Q: What does ML-HSE give for cubic Al3B7BrO13 (#219)?
A: The high-frequency relative permittivity is 2.92.

Task: estimate the ML-r2SCANh result for monoclinic CaO10S3 (#14).
Answer: high-frequency relative permittivity 2.31

Q: What does ML-r2SCANh give for Li2CaTiO4 (Pnma)?
A: The high-frequency relative permittivity is 3.08.

Task: estimate the ML-HSE result for Cs2UF6 (P-3m1).
Answer: high-frequency relative permittivity 2.25